Approximate values from a learned model for possibly hypothetical materials.

According to ML-r²SCAN, CuHo6(PO4)4(OH)8·4H2O (space group P-1) (remark: 4f levels left out) has an estimated electronic band gap of 1.83 eV.
At the ML-r2SCAN+rVV10 level, Pm4In4HgAs2S12 (space group Pmma) (remark: 4f levels left out) shows an estimated electronic band gap of 0.58 eV.
According to ML-r²SCAN, Ca3Tl2Te4 (space group P-3m1) has an estimated electronic band gap of 1.34 eV.
According to ML-PBEsol, Mg5UMn8N7 (space group C2/m) has an estimated electronic band gap of 0.00 eV.
According to ML-r²SCAN, Mo5C2 (space group P-1) has an estimated electronic band gap of 0.00 eV.
At the ML-r²SCAN level, Hf4Sc8Cu3P3 (space group Cm) shows an estimated electronic band gap of 0.00 eV.
At the ML-r2SCAN+U level, Ca6CdMnO8 (space group P4/mmm) shows an estimated electronic band gap of 1.93 eV.
At the ML-r²SCAN level, HfNi15Co4 (space group P4/mmm) shows an estimated electronic band gap of 0.00 eV.